However they are worded, all statements below give machine-learned estimates of the named method's results, not calculations or measurements. Some random noise has been added.

In ML-DFT-r2SCAN, the segregation energy per atom (most stable interface position minus a position inside the semiconductor) associated with an interstitial vanadium atom at the interface that germanium(001) forms with yttrium monosilicide (remark: an idealized interface) is -2.35 eV.
What does ML-DFT-r2SCAN give for the minimum segregation energy (interface minus semiconductor interior, at the most favourable site) of one zirconium atom in an interstitial position sitting between the thallium (hcp) film and the germanium(111) surface (remark: an idealized interface)? -1.6 eV.
At the ML-DFT-r2SCAN level, the work of separation (relaxed, with the impurity staying on whichever surface gives the lower energy) for an interface holding nitrogen at a dose of 1.1e15 cm^-2 between vanadium(110) and pentatitanium trisilicide (10-10) (Mn5Si3 structure) (remark: not checked against measurements) is 3.4 J m-2.
For a system consisting of a defect pair of Si-site Y and Si-site Pt in zinc-blende SiGe (atomically ordered alloy), the ML-DFT-HSE06 binding energy E_b (neutral defects, energy cost of separating the pair) is about 1.1 eV.
Within the ML-DFT-r2SCAN approximation, the dopant segregation energy for an extra scandium atom between lattice sites at the interface of silicon(001) with an overlayer of a-Al0.6Si0.4O1.7 (remark: an idealized interface; a learned potential made the glass) takes the value -2.2 eV.
ML-DFT-HSE06 predicts the association energy (neutral pair from neutral constituents, isolated defects minus complex) for Be on Al's site next to Li on Al's site in α-Al2O3 (R-3c) to be -0.61 eV.
In the case of an extra titanium atom between lattice sites at the junction of a-La0.9Ga0.1O1.5 and SiGe(001) (remark: an idealized interface; a learned potential made the glass), the best-site segregation energy (interface minus semiconductor interior) from ML-DFT-r2SCAN is -4.57 eV.
Note that the ML-DFT-HSE06 binding energy (positive if they attract) (between neutral defects) for a Mn substitutional paired with an interstitial O atom in silicon is 0.55 eV.
The entry for silver(001) bonded to indium oxide (0001) (corundum structure) with aluminum impurities at 7.6e14 cm⁻² in between (remark: this method failed a lab check: a work of adhesion's change between two substrates) records the ML-r²SCAN+rVV10 relaxed adhesion energy (work per area to split the interface, minimized over which surface keeps the impurity) as about 1.7 J m-2.
As for a cluster of one C and two Si substituted next to a vacancy in diamond-cubic Ge (No. 227), the overall cluster binding energy (all species neutral, positive when more stable than the fully separated parts) with ML-DFT-HSE06 comes out at about 0.4 eV.
Based on ML-DFT-r2SCAN, the segregation energy per atom (most stable interface position minus a position inside the semiconductor) for sulfur substituting for Ge at an interface site in the bismuth (arsenic type)/germanium(111) stack (remark: an idealized interface) is estimated at -1.69 eV.
The value we adopt for the ML-DFT-HSE06 binding energy of the complex (energy cost of separating the pair) for neutral defects of the Br-Na pair (Br_Si–Naᵢ) in diamond cubic Si is 1.74 eV.
The ML-DFT-r2SCAN data give the segregation energy per atom (most stable interface position minus a position inside the semiconductor) for phosphorus on the Si sublattice at the TiNi2Ga (relaxed from COD 1522461)/silicon(001) interface (remark: an idealized interface) as -0.6 eV.
